| Compound | Symmetry | Method | Remark | Result |
|---|---|---|---|---|
| a-BN:H (70 at.% B, 7 at.% N and 23 at.% H, 2.498 g/cc) | - | ML-r2SCAN+rVV10 | a learned potential made the glass | elastic modulus 392 GPa |
| Ag<sub>2</sub>GeS<sub>3</sub>(110) [Cmc2<sub>1</sub>] with a ScPt(110) [Pm-3m] overlayer | - | ML-r2SCAN+rVV10 | this method failed a lab check | work of interfacial separation 2.1 J m⁻² |
| cubic CuSi | Pm-3m | ML-r2SCAN meta-GGA | - | predicted bandgap 0.0 eV |
| orthorhombic CaBa<sub>2</sub>H<sub>6</sub> | Pnma | ML-r2SCAN meta-GGA | - | ion-clamped dielectric constant 3.9 |